Task: estimate the ML-DFT (r2SCAN) result for rhombohedral Sr4La2Zn6Si3Ag6 in R3, No. 146.
Answer: interband part of Im ε(ω) at a photon energy of 0.5 eV 57

Q: What does ML-DFT (r2SCAN) give for Fe3Ni3IrPt in P4/mmm?
A: The interband part of Im ε(ω) at a photon energy of 0.5 eV is 68.

Q: What does ML-DFT (r2SCAN) give for cubic Y2AlAu in Fm-3m, No. 225?
A: The interband part of Im ε(ω) at a photon energy of 0.5 eV is 37.

Q: What does ML-DFT (r2SCAN) give for tetragonal SrHfTaSiGe in P4/nmm, No. 129?
A: The interband part of Im ε(ω) at a photon energy of 0.5 eV is 19.

Q: What does ML-DFT (r2SCAN) give for rhombohedral Co2GaSn in R-3m, No. 166?
A: The interband part of Im ε(ω) at a photon energy of 0.5 eV is 16.

Task: estimate the ML-DFT (r2SCAN) result for La2Zn4NiSn3 in P-4m2.
Answer: interband part of Im ε(ω) at a photon energy of 0.5 eV 48

Task: estimate the ML-DFT (r2SCAN) result for AgZn3V in Cmcm.
Answer: interband part of Im ε(ω) at a photon energy of 0.5 eV 52

Task: estimate the ML-DFT (r2SCAN) result for tetragonal MgNb3In4 in P4/mmm, No. 123.
Answer: interband part of Im ε(ω) at a photon energy of 0.5 eV 43

Q: What does ML-DFT (r2SCAN) give for tetragonal ZrPd9Bi2 in P4/mmm, No. 123?
A: The interband part of Im ε(ω) at a photon energy of 0.5 eV is 58.

Task: estimate the ML-DFT (r2SCAN) result for orthorhombic La2ScSn3Ir3 in Amm2, No. 38.
Answer: interband part of Im ε(ω) at a photon energy of 0.5 eV 44

Q: What does ML-DFT (r2SCAN) give for tetragonal SnGeTe in I4_1md, No. 109?
A: The interband part of Im ε(ω) at a photon energy of 0.5 eV is 28.

Q: What does ML-DFT (r2SCAN) give for Y9Sc5Si8Ag6 in P-4m2?
A: The interband part of Im ε(ω) at a photon energy of 0.5 eV is 38.

Q: What does ML-DFT (r2SCAN) give for orthorhombic Dy2Cu3Zn in Fmmm, No. 69?
A: The interband part of Im ε(ω) at a photon energy of 0.5 eV is 92.

Task: estimate the ML-DFT (r2SCAN) result for LaMgTiGa in F-43m.
Answer: interband part of Im ε(ω) at a photon energy of 0.5 eV 37

Task: estimate the ML-DFT (r2SCAN) result for tetragonal MgSnPt2B in P4/mmm, No. 123.
Answer: interband part of Im ε(ω) at a photon energy of 0.5 eV 31

Task: estimate the ML-DFT (r2SCAN) result for hexagonal Nb5Rh4Ni in P6/mmm, No. 191.
Answer: interband part of Im ε(ω) at a photon energy of 0.5 eV 97

Q: What does ML-DFT (r2SCAN) give for tetragonal Ca2Pd5Si2 in P4/mmm, No. 123?
A: The interband part of Im ε(ω) at a photon energy of 0.5 eV is 56.

Task: estimate the ML-DFT (r2SCAN) result for Ba4Sr6Hf10Si6C9 in P3m1.
Answer: interband part of Im ε(ω) at a photon energy of 0.5 eV 16

Task: estimate the ML-DFT (r2SCAN) result for monoclinic Ti4MoSn in C2/m, No. 12.
Answer: interband part of Im ε(ω) at a photon energy of 0.5 eV 58

Task: estimate the ML-DFT (r2SCAN) result for tetragonal Hf2MoGa5 in I4/mmm, No. 139.
Answer: interband part of Im ε(ω) at a photon energy of 0.5 eV 69

Q: What does ML-DFT (r2SCAN) give for orthorhombic Ba2La3As5 in Ibam, No. 72?
A: The interband part of Im ε(ω) at a photon energy of 0.5 eV is 8.

Task: estimate the ML-DFT (r2SCAN) result for monoclinic NaCaAuHgAs2 in P2_1/m, No. 11.
Answer: interband part of Im ε(ω) at a photon energy of 0.5 eV 8

Task: estimate the ML-r2SCAN+rVV10 result for monoclinic La4GeSnTe2 in P2/m, No. 10.
Answer: interband part of Im ε(ω) at a photon energy of 0.5 eV 19

Task: estimate the ML-DFT (r2SCAN) result for tetragonal Ba2IrPd3Ge4 in P-4m2, No. 115.
Answer: interband part of Im ε(ω) at a photon energy of 0.5 eV 57